Estimated by a model fitted to DFT

estimated r²SCAN+rVV10 run on monoclinic Ni3Sn4(100)/hexagonal NbN(10-10) junction finished: work of separation = 2 J/m²
estimated r²SCAN+rVV10 run on hexagonal AuSn(10-11)/cubic CsH(100) junction (remark: this method failed a lab check: work of separation) finished: work of separation = 0.9 J/m²
estimated r²SCAN+rVV10 run on P63/mmc Ti(10-11) on P63/mmc Ti3SiC2(0001) finished: work of separation = 5.1 J/m²
estimated r²SCAN+rVV10 run on CsCl-type TbMg(110)/rhombohedral NaInS2(10-14) junction (remark: this method failed a lab check: work of separation) finished: work of separation = 1.6 J/m²